Crystal  Functional  Grain boundary segregation free energy [eV]
solid solution of iridium in nickel at a temperature of 800 K  ML-r2SCAN  -0.21
solid solution of carbon in cobalt at a temperature of 650 K  ML-r2SCAN  -0.66
C in Al at 500 K  ML-r2SCAN  -0.49
solid solution of hydrogen in copper at a temperature of 800 K  ML-r2SCAN  -0.20
solid solution of yttrium in nickel at a temperature of 650 K  ML-r2SCAN  -1.69
B in Al at 750 K  ML-r2SCAN  -0.77
solid solution of germanium in cobalt at a temperature of 850 K  ML-r2SCAN  -0.32
solid solution of carbon in aluminum at a temperature of 850 K  ML-r2SCAN  -0.45